crystal  theory  estimated first layer's gap [eV]
AlAs0.8125Sb0.1875/In0.875Al0.125P on Al0.9375Ga0.0625Sb(001)  ML-HSE06+SOC  0.86